formula & theory & remark & result \\
\hline
NbB on CdZnTe2(110) & ML-r2SCAN with HSE06 band edges & this method failed a lab check & Ec − EF at the interface 0.49 eV \\
amorphous Ta85Mo15 oxide & ML-r2SCAN with HSE06's shift & a learned potential made the glass; this method failed a lab check & predicted optical band gap (Tauc) 4.26 eV \\